Output of a DFT surrogate (not simulated directly)

ML-r2SCAN run on PdVC [Cmcm, No. 63] finished: rigidity modulus = 99 GPa